Sr3Np6ScTl4O26 (space group P2/m) by ML-HSE06 => predicted bandgap energy 2.09 eV
Li₃Si₈ (lithium silicide) (space group P-1, triclinic), (1-21) surface by ML-r2SCAN => E_vac − EF 4.03 eV
Ba2MgN2 (space group I4/mmm) by ML-r2SCAN => r2SCAN-calculated ε_inf 6.79
CuZn(SO₄)₂ (space group P2₁/c, monoclinic) by ML-r2SCAN => electron effective mass m* 16.5 m0
ordered ZnSn₀.₅Ge₀.₅Sb₀.₅P₁.₅ (space group P-1, triclinic) by ML-r²SCAN+rVV10 => bulk modulus B 70 GPa
Pt₅Ga₃/In₂AsP (110) interface by ML-r2SCAN => γ_int 0.48 J m⁻²
junction between Ge₀.₁₈₇₅Si₀.₈₁₂₅ and In₀.₀₆₂₅Al₀.₆₈₇₅Ga₀.₂₅As₀.₀₆₂₅P₀.₇₅Sb₀.₁₈₇₅, strained to Si (001) by ML-HSE06+SOC (remark: this method failed a lab check) => valence band offset (Si₀.₈₁₂₅Ge₀.₁₈₇₅ relative to In₀.₀₆₂₅Al₀.₆₈₇₅Ga₀.₂₅As₀.₀₆₂₅P₀.₇₅Sb₀.₁₈₇₅) 0.00 eV
CuGa3Ge2Te2 (space group P-4m2) by ML-r2SCAN (remark: without LO-TO splitting) => highest-frequency Γ mode without LO–TO splitting 267 cm-1
amorphous Hf38Nb35Si27 oxide by ML-r²SCAN+rVV10 (remark: a learned potential made the glass) => ΔE_form -3.18 eV per atom
NaSrRhPb₃S₆ (space group R-3m, rhombohedral) by ML-r²SCAN+rVV10 => hole effective mass 0.65 m0
intermetallic Sc₁₀Zn₇InNi₁₂ (space group P6₃/mmc, hexagonal) by ML-r2SCAN => G 44.1 GPa
In₆SbTe₂As₃ (space group P-3m1, trigonal) by ML-r²SCAN+rVV10 => bulk modulus B 58 GPa
Y₂Ge₂O₇ (space group P-1, triclinic), (102) surface by ML-r2SCAN => ionisation energy 6.83 eV
Tb3V3Pd2Rh3 (space group Pmmm), (103) surface by ML-r2SCAN => *OH adsorption energy ΔE from r2SCAN -2.38 eV
junction between Bi₀.₅La₀.₅InO₃ and SrSnO₃, strained to SrTiO₃ (001) by an ML model of a dielectric-dependent hybrid+SOC (remark: this method failed a lab check) => valence band offset (La₀.₅Bi₀.₅InO₃ relative to SrSnO₃) 1.59 eV
Ba₂NdRuO₆ (barium neodymium ruthenium oxide) (space group C2/m, monoclinic), O-site C by ML-HSE06 (remark: further charges may be stable; 4f levels left out) => E(0/-) - E_VBM 1.90 eV